Machine-learning estimates, not calculations

ZrSiO4, -1 state of As_int, zircon-type / ML-r2SCAN / energy barrier for diffusion (excluding formation) 0.62 eV
4H-SiC, interstitial vanadium diffusion, 2+ charge state / ML-estimated DFT (r2SCAN) / migration barrier 3.16 eV
zinc-blende AlAs, Zn_int [0] / estimated r2SCAN / migration barrier 0.89 eV
HfO2 [P21/c], diffusing Co interstitials carrying total charge +1, monoclinic / estimated r2SCAN / migration barrier 2.97 eV
BAs, Mo_i, q = 0, zinc-blende / ML-predicted r2SCAN / diffusion barrier 2.67 eV
AlN [P63mc], B in interstitial configuration carrying total charge +1, wurtzite / surrogate r2SCAN / long-range migration barrier 1.29 eV
WS2 [P63/mmc], interstitially diffusing Sn carrying total charge +2, bulk 2H / ML-estimated HSE06 / migration enthalpy 1.52 eV
BeO, S_int [0], wurtzite / ML-predicted r2SCAN / diffusion barrier 0.96 eV